# Approximate values from a learned model for real and hypothetical materials (not simulated directly)

With ML-r2SCAN meta-GGA, we obtain for the Sc_B–B_Sc double antisite in Sc2ZrB6 in P6/mmm (charge: 0) an energy to exchange two nearby atoms of 8.33 eV.